ML-r2SCAN+rVV10 with HSE06 band edges gives R-3m Bi(01-12) on P-4m2 AlInP2(100) [zincblende (110)] (remark: this method failed a lab check) a φ_Bn of 1.18 eV.

ML-r2SCAN with HSE06 band edges gives B(N) in Li2CN2 (I4/mmm, #139) (remark: further charges may be stable) a charge-state transition level (+/0) referenced to the VBM of 1.22 eV.

ML-r2SCAN+U predicts that GaCrAsO6 (P42nm, #102) has an electron effective mass m* of 6.6 m_0.

ML-GGA-PBEsol gives the (001) surface of YPd2Bi (Pmmn) a surface energy σ of 0.77 J/m2.

ML-r2SCAN meta-GGA gives Ba8Nd3Co3Ge2Sb8 (P4/nmm, #129) a shear modulus of 23.4 GPa.

ML-r2SCAN meta-GGA gives Zn2SiGeP4 (I-4, #82) a static relative permittivity of 11.7.

ML-r2SCAN meta-GGA predicts that Hf4TiZn3 (P4/mmm) has a plasma frequency of 2.37 eV.

ML-r2SCAN+rVV10 predicts that a-Ge46Te36As14Se4 (remark: a learned potential made the glass) has a modulus of elasticity of 31.9 GPa.

ML-r2SCAN+rVV10 with HSE06 band edges gives 1L-antimonene contacted by Ni(100) (remark: this method failed a lab check) a φ_Bn of 0.94 eV.

ML-r2SCAN meta-GGA predicts that neutral V(Si) in Zr5Si3 (P63/mcm, #193) (Si-rich) has an E_f of 4.14 eV.

ML-r2SCAN+rVV10 gives amorphous Si50Al32B12Ti6 oxide (remark: a learned potential made the glass) a density of 2.46 g/cm³.

ML-r2SCAN+rVV10 gives amorphous B2O3-doped GeO2 (5.8 mol% B2O3) (remark: a learned potential made the glass) a formation energy per atom (E_form) of -1.79 eV per atom.

ML-r2SCAN+rVV10 predicts that a-Se82Ge18 (remark: a learned potential made the glass) has a formation energy per atom (E_form) of -0.07 eV per atom.

ML-r2SCAN+rVV10 predicts that monolayer phosphorene on TaSe2 has an energy per unit area to separate the interface into unrelaxed slabs of 0.30 J/m2.

ML-r2SCAN+rVV10 with HSE06 band edges gives Ba(Cs) in CsTmS2 (R-3m, #166) (in the growth that favours it most) (remark: further charges may be stable) an E_form (E_F at midgap) of -0.53 eV.

ML-r2SCAN meta-GGA gives Ba7Si2Au2 (Imm2, #44) an E_form of -0.47 eV per atom.

ML-r2SCAN meta-GGA gives NdIn3Ag2Ir (Cccm, #66) a plasma frequency of 4.17 eV.

ML-r2SCAN meta-GGA predicts that a-Ta0.84Si0.16O2.07N0.23 (remark: a learned potential made the glass) has a static k value of 16.4.

ML-r2SCAN meta-GGA gives the Pd–Pt antisite pair in UPtPdZn (Pmmm, #47) (charge: 0) an antisite pair formation energy (nearby sites) of 0.10 eV.

ML-r2SCAN meta-GGA gives Gd3ScO6 (R-3, #148) a hole mass of 5.9 m_0.

ML-GGA-PBEsol predicts that La8Mg10Sc3Ti6Mo3 (P4/mmm, #123) has a shear modulus of 23.6 GPa.

ML-r2SCAN+rVV10 gives neutral V(S) in Ba4Sr12LaPS16 (P-1, #2) (S-rich) an E_f of 5.28 eV.

ML-r2SCAN+rVV10 predicts that amorphous Ta2O5/La2O3-doped ZrO2 (13.4 mol% Ta2O5 and 8.5 mol% La2O3) (remark: a learned potential made the glass) has a formation energy per atom (E_form) of -3.56 eV per atom.

ML-r2SCAN+rVV10 predicts that Ba3GaAs3 (Cmce, #64) has a hole mass of 0.88 m_0.